Predictions of a model fitted to DFT for real and hypothetical materials (not calculations).

compound, space group, method, magnetic moment per atom [Bohr magnetons per atom]
Al6FeCu20Ge, P6_3/mmc, ML-r2SCAN, 0.00